ML estimates for real and hypothetical materials (not first-principles results):

Within ML-r2SCAN+rVV10, HfYMgOx glass (Hf:Y:Mg = 73:18:9) (remark: a learned potential made the glass) is found to have a mass density ρm of 8.37 g/cm3.

Within ML-r2SCAN with HSE06 band edges, a Mg antisite on the Zn site (Mg_Zn) in Mg₂ZnN₂ (space group I4/mmm, tetragonal) (growth conditions giving the lowest defect formation energy) (remark: further charges may be stable) is found to have a formation energy with the Fermi level at midgap of 1.27 eV.